Calculated results with some random noise added

approximate HSE06 gives substitutional Si on the Hf site with the Ti_Hf substitutional defect as its nearest neighbour in polar orthorhombic HfO2 in Pca21 (remark: the host may rearrange around Si_Hf–Ti_Hf(+2); the host may rearrange around Ti_Hf(+2)) a binding energy at E_F = the host's own trapped hole's level of -0.09 eV. approximate HSE06 predicts that the Al_Hf-F_O complex in Hf0.5Zr0.5O2 in hafnia's polar orthorhombic form, with Hf and Zr in alternate (001) planes has a binding energy (positive if they attract) (Al_Hf(-1) + F_O(+1) → Al_Hf–F_O(0)) of 0.36 eV. approximate HSE06 gives the nearest-neighbour configuration of a vacant Al site and substitutional Mg on the Al site in θ-Al2O3 (remark: Mg_Al–v_Al can rearrange into a lower defect) a complex binding energy, Mg_Al(-1) + v_Al(-1) → Mg_Al–v_Al(-2) of -0.08 eV. approximate HSE06 predicts that a nearest-neighbor pair of a F_O substitution and B replacing a Si atom in quartz (SiO2) in P3221 has a defect-pair binding energy for B_Si(-1) + F_O(+1) → B_Si–F_O(0) of 2.81 eV.